Values estimated by a neural network for real and hypothetical materials (not first-principles results)

Q: What does ML-r2SCAN with HSE06 band edges give for ErPt3 on InGaAs2(001) (remark: this method failed a lab check; 4f levels left out)?
A: The n-type Schottky barrier height is 0.0 eV.